Estimates, from a fitted model

For each compound: ML-estimated fundamental band gap [eV]; ML-estimated highest zone-centre phonon frequency [meV]; ML-estimated compression modulus [GPa]; ML-estimated polycrystalline shear modulus [GPa]; ML-estimated thermal conductivity [W/(m K)]
Cd0.15Hg0.85Te, 0.14 19 43 14.4 0.86
Rb3WBrO4, 4.85 110 24 11.2 0.92
In0.9Ga0.1N, 1.12 78 130 61 32.3
Ba3BrO8W3, 0.97 86 110 55 2.73
KYSe3O8, 4.58 110 29 17.0 1.56
C0.02Si0.98 (space group I41/amd), 0.90 74 90 59 27.1
Lu1.4Y0.6Si2O7, 7.12 130 160 67 4.57
V2Ba4O9, 3.51 110 63 29.7 1.74
MgSnAs2, 1.11 37 54 23.6 5.6
Al0.1Zn0.9O, 3.49 80 140 46.5 12.3
O3RhSc, 1.99 82 210 88 7.8
GaSb0.9934N0.0066 (space group F-43m), 0.60 34 56 33.6 18.0
AgLa2Br7, 4.19 22 30 11.9 0.473
Mn0.88Zn0.12SiN2, 3.71 120 190 93 11.6
HfTi2O6, 3.38 100 180 91 3.40
K4Mg(GeSe3)2, 2.48 41 22 11.7 0.68
YGaSO6, 6.29 140 130 57 4.15
BaCeAgSe3, 1.90 23 44 22.7 0.89
Sn3SbO4F3, 3.08 97 31 20.4 1.53
Ge0.202Sn0.808O, 1.61 76 39 27.6 2.83
CaCuCl4, 2.81 43 23 10.4 1.46
KEr0.17Ho0.83S2, 3.86 35 48 30.3 2.85
SbO2F, 3.57 110 64 56 11.1
BaO9TiW2, 3.19 120 77 45.3 1.65